# Surrogate-model predictions (not simulated directly)

Within ML-HSE06, Li3 Na1 O4 Si1 (I4$_{1}$/a, tetragonal) is found to have an electronic permittivity of 2.47.
In2Al3P5 (Cmc21) was studied in ML-r2SCANh, where its static permittivity equals 10.4.